1. Sc2Si2O7(111) (thortveitite type)/CuAu(101) interface: ML-r²SCAN+rVV10 with HSE06 band edges electron barrier 2.48 eV
2. NiTe2–PdSe2 monolayer interface: ML-r²SCAN+rVV10 with HSE06 band edges (remark: this method failed a lab check) electron barrier 0.92 eV
3. Bi3Mg10O3 [No. 189]: ML-r²SCAN, quasi-harmonic to first order mean linear thermal expansion at 300 K by r2SCAN 20.1 10⁻⁶/K
4. CeS4Th [No. 123]: ML-DFT-r2SCAN formation energy -2.18 eV/atom
5. RhRu2Y4 [No. 166], Rh–Ru antisite pair, charge: 0: ML-DFT-r2SCAN energy to exchange two nearby atoms -0.19 eV
6. BaCuGeIr [No. 160]: ML-DFT-r2SCAN predicted band gap 0.00 eV
7. ThO2(110) (Fm-3m) covered by PbTiO3(100) (Pm-3m), fit 2: ML-r²SCAN+rVV10 with HSE06 band edges valence offset (film less substrate) 0.91 eV
8. Br3O6Pr3U [No. 176], temperature: 300 K: ML-DFT-r2SCAN isotopically pure lattice thermal conductivity 1.50 W/(m K)
9. BiHfLiS4 [No. 74], antisite Li on the S sublattice: ML-DFT-HSE06 (remark: further charges may be stable) transition level above valence band (0/-1) 1.87 eV
10. In0.375Ga0.625As0.125Sb0.875/In0.3125Ga0.6875As0.0625Sb0.9375, coherently strained to (001)-oriented GaSb: ML-HSE06 + spin-orbit coupling (remark: this method failed a lab check) hole barrier from the first layer into the second -0.03 eV
11. AgIn2Y2 [No. 12], (001) face: an ML model of the study of adsorption in HSE06 (starting from r²SCAN's structures) adsorption energy of CO by HSE06 -1.36 eV
12. film of a-Si0.9La0.1O1.95 on GaN: ML-r²SCAN with hybrid band edges (remark: a learned potential made the glass; this method failed a lab check) electron barrier 3.86 eV
13. Y17Mg15Ga3Cu2 [P63/mmc]: ML-DFT-r2SCAN plasma frequency 1.67 eV
14. amorphous Ge44S48Si8: ML-r²SCAN+D3 (remark: a learned potential made the glass) formation energy -0.22 eV/atom
15. bilayer LiB(SH)4: ML-r²SCAN+rVV10 (remark: this method failed a lab check) work of separation 0.272 J/m²
16. In0.625Al0.0625Ga0.3125As/InxGa1−xAs (x = 0.1875), coherently strained to (001)-oriented InP: ML-HSE06 + spin-orbit coupling (remark: this method failed a lab check) hole barrier from the first layer into the second -0.11 eV
17. CaSnxTi1−xO3 (x = 0.5)/Ba0.5Ca0.5Hf0.75Ge0.25O3, coherently strained to (001)-oriented LaGa0.25Sc0.75O3: an ML model of a dielectric-dependent hybrid + spin-orbit coupling (remark: this method failed a lab check) hole barrier from the first layer into the second 0.11 eV
18. amorphous Te0.73Pb0.27O1.73: ML-r²SCAN with HSE06's shift (remark: a learned potential made the glass; this method failed a lab check) predicted Tauc gap 3.56 eV
19. AgAlSiO4 [P63]: ML-DFT-r2SCAN (remark: without LO-TO splitting) highest zone-center phonon 1086 cm-1
20. C30H28N4 [No. 164]: ML-DFT-r2SCAN electronic permittivity 2.97
21. K2Zn13S14 [P-4m2], (001) surface: ML-DFT-r2SCAN adsorption energy of F by r2SCAN 0.46 eV
22. O-terminated diamond(100)/HfCo interface: ML-DFT-r2SCAN interface energy -5.02 J/m²
23. BeNaP [No. 129]: ML-r²SCAN, quasi-harmonic to first order mean linear thermal expansion at 300 K by r2SCAN 20.1 10⁻⁶/K
24. F2Mg3O10Si4 [No. 9]: ML-r²SCAN+rVV10 hole mass 10.1 m_e